- Sr3GaN3 in No. 176, Li-for-Sr substitution: ML-r²SCAN with HSE06 band edges (remark: further charges may be stable) charge-state transition level (0/+) referenced to the VBM 0.26 eV
- ML PbI2/Ru(0001): ML-r²SCAN+rVV10 unrelaxed work of adhesion 0.71 J/m^2
- PbSn0.75Zr0.25O3/BaSnO3 heterojunction, strained to K0.5Na0.5Ta0.5Nb0.5O3 (001): an ML model of a dielectric-dependent hybrid + SOC (remark: this method failed a lab check) hole barrier from the first layer into the second layer 1.21 eV
- K3NaU3S8 in No. 166: ML-HSE06 high-frequency relative permittivity 4.47
- interface between Si0.9P0.1O1.76N0.2 and Si: ML-r²SCAN with hybrid band edges (remark: a learned potential made the glass; this method failed a lab check) electron barrier from the semiconductor into the insulator 2.97 eV
- orthorhombic GeS(100) on an orthorhombic YAlO3(001) substrate: ML-r²SCAN+rVV10 with HSE06 band edges hole barrier from the film into the substrate 2.95 eV
- Zn3Mg2Si3P6 in No. 217: ML-r2SCAN G 43.0 GPa
- (1 0 1) YCuGe3 surface in No. 10: an ML model of the study of adsorption in HSE06+D4 (starting from r²SCAN's structures) ΔE_ads of H (HSE06-D4) -0.28 eV
- (1 1 0) Sc5Sb3O12 surface in No. 217: ML-r2SCAN surface energy 0.92 J/m^2
- MnS2 in P21/c, As on S's site: ML-DD-RSH-CAM (remark: further charges may be stable) charge-state transition level (−/0) referenced to the VBM 0.68 eV
- a-Ti0.8La0.2O1.9: ML-r2SCAN (remark: a learned potential made the glass) static dielectric constant ε0 30.0
- (0 1 0) MgZrCu2As3 surface in No. 11: ML-r2SCAN surface energy 0.72 J/m^2
- amorphous Zr67Ti33 oxide: ML-r²SCAN+rVV10 (remark: a learned potential made the glass) E 136 GPa
- a-Ge0.41Te0.15Se0.44: ML-r2SCAN (remark: a learned potential made the glass) static dielectric constant ε0 16.1
- MoRh2Cu in No. 63: ML-r2SCAN ωp 4.12 eV
- (11-20) SrBe2N2 surface in No. 164: ML-r2SCAN surface energy 0.70 J/m^2
- (10-12) Cs3I2Br surface in No. 164: ML-r²SCAN+rVV10 surface energy 0.18 J/m^2
- film of Cu3Au(111) on Ga2O3(010) (β-gallia type): ML-r²SCAN+rVV10 (remark: this method failed a lab check) separation work 1.58 J/m^2
- RuTe2 in Pnnm, Sb on Te's site: ML-r²SCAN with HSE06 band edges (remark: further charges may be stable) charge-state transition level (0/+) referenced to the VBM 0.04 eV
- (10-14) NaLa2PSe2S3 surface in No. 166: ML-r²SCAN+rVV10 valence band maximum below the vacuum level 5.06 eV
- MnV3ZnAs6WO24 in P-1: ML-r²SCAN+U effective mass of a hole (m*h) 17.7 m₀
- Ti2PtN in No. 194: ML-PBEsol G 96 GPa
- ZrNi2Si2/InGaP2(001) interface: ML-r2SCAN areal energy density of the interface 0.59 J/m^2
- (2 0 -1) MgBe4Te4S surface in No. 4: ML-r²SCAN+rVV10 surface energy 0.51 J/m^2